MgSe2O5 (Pbcn) by ML-r²SCAN → bulk modulus 68 GPa
Sn2As2O7 (C2/m) by ML-r²SCAN → bulk modulus 54 GPa
Nb2Pa4Si15Ge3 (Pmmm) by ML-r²SCAN → bulk modulus 128 GPa
KV3F6 (C2/m) by ML-r²SCAN → bulk modulus 44.7 GPa